Machine-learning estimates, not calculations

Crystal; Method; Remark; Ideal work of separation [J/m^2]
Pt₃Sn(111) in contact with tetragonal zirconia-structured ZrO₂(101); surrogate r2SCAN+rVV10; this method failed a lab check: a work of adhesion's change between two substrates; 0.93
cubic ErSb(100) with an orthorhombic perovskite SrRuO₃(010) overlayer; surrogate r2SCAN+rVV10; -; 2.99
trigonal SrZn₂As₂(101̄1) with a hexagonal WN(0001) overlayer; surrogate r2SCAN+rVV10; this method failed a lab check: work of separation; 2.03
tetragonal TiAlN₂(001) [rock salt (100)] with an orthorhombic PtGe₂(110) overlayer; surrogate r2SCAN+rVV10; -; 1.75
rhombohedral PdCoO₂(011̄5) with a body-centered tetragonal In(101) overlayer; surrogate r2SCAN+rVV10; -; 2.59
tetragonal BaSe₃(100) with a tetragonal CoGa₃(111) overlayer; surrogate r2SCAN+rVV10; this method failed a lab check: work of separation; 1.32
P4132 Nb3Al2C(110) on R-3m RbErS2(0001); surrogate r2SCAN+rVV10; this method failed a lab check: work of separation; 0.41
P63/mmc CrSb(10-10) on P6/mmm ThNi2(0001); surrogate r2SCAN+rVV10; -; 3.24